Machine-learning estimates, not calculations

{"compound": "F-43m ScAuSn(100) on P41212 TeO2(101)", "method": "ML-predicted r²SCAN+rVV10", "work of interfacial separation [J/m²]": 1.61}
{"compound": "F-43m BeTe(111)A on P-3m1 CaZn2P2(0001)", "method": "ML-predicted r²SCAN+rVV10", "work of interfacial separation [J/m²]": 0.92}
{"compound": "SrHg(110)/Rh(110) interface", "method": "ML-predicted r²SCAN+rVV10", "work of interfacial separation [J/m²]": 3.15}
{"compound": "PtSe₂(0001)/HfB₂(0001) interface", "method": "ML-predicted r²SCAN+rVV10", "work of interfacial separation [J/m²]": 2.73}
{"compound": "R-3m B13C2(0001) on P63/mmc GaSe(0001)", "method": "ML-predicted r²SCAN+rVV10", "remark": "this method failed a lab check: work of separation", "work of interfacial separation [J/m²]": 0.77}
{"compound": "Pd(111)/CuPN₂(110) interface", "method": "ML-predicted r²SCAN+rVV10", "remark": "this method failed a lab check: work of separation", "work of interfacial separation [J/m²]": 2.41}
{"compound": "Sc(0001) on Si-ended V3Si(111) (A15 structure)", "method": "ML-predicted r²SCAN+rVV10", "remark": "this method has passed no lab check, and failed one on pairs that react", "work of separation (WoS) [J/m²]": 3.57}
{"compound": "TiN(001) on SrO(001) (rock salt structure)", "method": "ML-predicted r²SCAN+rVV10", "remark": "this method failed a lab check: a work of adhesion's change between two substrates", "work of separation (WoS) [J/m²]": 0.81}
{"compound": "Ti₃InN(110)/LaLuO₃(100) interface", "method": "ML-predicted r²SCAN+rVV10", "remark": "this method failed a lab check: work of separation", "work of interfacial separation [J/m²]": 2.52}
{"compound": "TlErS₂(0001)/CaMg₂As₂(10-11) interface", "method": "ML-predicted r²SCAN+rVV10", "work of interfacial separation [J/m²]": 0.27}
{"compound": "WC(11-20)/RbI(100) interface", "method": "ML-predicted r²SCAN+rVV10", "remark": "this method failed a lab check: work of separation", "work of interfacial separation [J/m²]": 0.8}
{"compound": "Pnma Ni2Ge(001) on P-6m2 WC(10-10)", "method": "ML-predicted r²SCAN+rVV10", "work of interfacial separation [J/m²]": 4.31}